Values estimated by a neural network for known or invented materials (not calculations).

Hf₃Ba₂Se₈ (C2/m) was studied in ML-r²SCAN+rVV10, where its hole density of states mass equals 2.05 m_e. Within ML-r²SCAN+rVV10, OsTl₂Br₄Cl₂ (C2/m) is found to have a hole density of states mass of 4.2 m_e. Within ML-r²SCAN+rVV10, Nd3AsTe3 (R3c) is found to have a hole density of states mass of 0.78 m_e. Cr₂O₅Te (Ama2) was studied in ML-r²SCAN, where its hole density of states mass equals 4.4 m_e. Within ML-r²SCAN+U, MoCaRbF₆ (P3̄1c) is found to have a hole density of states mass of 24.3 m_e. Ag₂BaF₆ (C2/c) was studied in ML-r²SCAN, where its hole density of states mass equals 12.4 m_e. Within ML-r²SCAN+rVV10, Rb₈P₂Te (Immm) is found to have a hole density of states mass of 4.3 m_e. Within ML-r²SCAN, PuCr₂Cs₂O₆ (C2/m) is found to have a hole density of states mass of 8.7 m_e. Within ML-r²SCAN+U, Ca2UMoO6 (R3) is found to have a hole density of states mass of 15.0 m_e. Within ML-r²SCAN+U, RbLi2CrCl6 (C2/c) is found to have a hole density of states mass of 6.9 m_e. RbH₃As₄O₁₂ (P1) was studied in ML-r²SCAN, where its hole density of states mass equals 15.9 m_e. Within ML-r²SCAN+rVV10, C₁₅H₉ClO₂ (P1̄) is found to have a hole density of states mass of 7.3 m_e.